Machine-learning estimates for real and hypothetical materials (not calculations)

1. Ti9ZnGa5Si4 [C2/m]: ML-DFT-r2SCAN ε″ (interband, 5 eV) 13.0